# ML estimates for known or invented materials (not calculations)

According to ML-r2SCAN+U, hexagonal Ca4Mn4Co3O16 [P63mc, no. 186] has a hole effective mass in the ab plane of 13.2 mₑ. According to ML-r2SCAN+U, rhombohedral Mn7F16 [R-3, no. 148] has a hole effective mass in the ab plane of 15.1 mₑ. According to ML-r2SCAN, rhombohedral CsBe2IO6 [R3, no. 146] has a hole effective mass in the ab plane of 10.2 mₑ. According to ML-r2SCAN, trigonal BaPaIrO6 [P312, no. 149] has a hole effective mass in the ab plane of 5.2 mₑ. According to ML-r2SCAN, tetragonal Fr3Mg2H7 [I4/mmm, no. 139] has a hole effective mass in the ab plane of 0.98 mₑ. At the ML-r2SCAN+U level, rhombohedral PbNi(SeO4)2 [R-3, no. 148] shows a hole effective mass in the ab plane of 3.5 mₑ. At the ML-r2SCAN+rVV10 level, rhombohedral TlAgPb2Cl6 [R3, no. 146] shows a hole effective mass in the ab plane of 2.76 mₑ. At the ML-r2SCAN+rVV10 level, tetragonal SrLi4BeGe2Te8 [I-4, no. 82] shows a hole effective mass in the ab plane of 0.69 mₑ.